Estimates from a network trained on simulations for materials that may not exist (not first-principles results).

Formula  Theory  Remark  Work of separation (WoS) [J m-2]
AgMg(110) bonded to orthorhombic perovskite-structured CaTiO3(100)  ML-r2SCAN+rVV10  this method failed a lab check  1.14
Tl(0001) on TiAl-ended Ti3AlN(111) (antiperovskite structure)  ML-r2SCAN+rVV10  this method failed a lab check  1.99